Approximate values from a learned model for possibly hypothetical materials:

We ran ML-r²SCAN+rVV10 on a Sc(101̄0) contact to monolayer MoSe₂ and found that its unrelaxed W_sep is 2.92 J/m^2.

When Pb2CdBr6 (P-31m) is calculated with ML-HSE06, the predicted band-gap energy is 3.56 eV.

When Sc2ZnGa8 (R3m) is calculated with ML-r²SCAN, the intrinsic resistivity at 300 K is 25.3 uOhm cm.

When a BaHf₀.₇₅Ti₀.₂₅O₃/CaHfO₃ heterostructure, pseudomorphic on Ba₀.₅Pb₀.₅TiO₃(001) is calculated with an ML model of a dielectric-dependent hybrid with spin–orbit coupling (remark: this method failed a lab check), the CBO (CaHfO₃ − BaHf₀.₇₅Ti₀.₂₅O₃) is 2.07 eV.

When C₂H₆N₄S (P1̄) is calculated with ML-r²SCAN, the effective mass of holes is 6.8 mₑ.

We ran ML-r²SCAN on ordered AgGa₀.₇₅Al₀.₂₅S₂O₈ (C2/m) and found that its effective mass of holes is 13.9 mₑ.

When a-Si₀.₈Nb₀.₂O₁.₈N₀.₂ on top of 4H-SiC is calculated with ML-r²SCAN with hybrid band edges (remark: a learned potential made the glass; this method failed a lab check), the electron injection barrier is 1.24 eV.

We ran ML-r²SCAN+rVV10 on C₇₀Mo₁₇Si₁₃ glass (density 3.052 g/cm³) (remark: a learned potential made the glass) and found that its Young's modulus is 415 GPa.

We ran ML-PBEsol on a (100) slab of Ni₉Co₉Hf₄Ge₂ (P2₁/m) and found that its E_vac − E_F is 4.58 eV.

When a β-In₀.₅Ga₁.₅O₃/β-Al₀.₂₅In₀.₂₅Ga₁.₅O₃ heterostructure, pseudomorphic on β-Ga₂O₃(2̄01) is calculated with an ML model of a dielectric-dependent hybrid with spin–orbit coupling (remark: this method failed a lab check), the CBO (β-Al₀.₂₅In₀.₂₅Ga₁.₅O₃ − β-In₀.₅Ga₁.₅O₃) is 0.27 eV.

When a GaAs₀.₃₁₂₅Sb₀.₆₈₇₅/InAs heterostructure, pseudomorphic on InAs₀.₆₈₇₅Sb₀.₃₁₂₅(001) is calculated with ML-HSE06 with spin–orbit coupling (remark: this method failed a lab check), the VBO (GaAs₀.₃₁₂₅Sb₀.₆₈₇₅ − InAs) is 0.49 eV.

We ran ML-r²SCAN+rVV10 on a (131) slab of Ti₂NiO₄ (Cmcm) and found that its E_vac − E_F is 3.49 eV.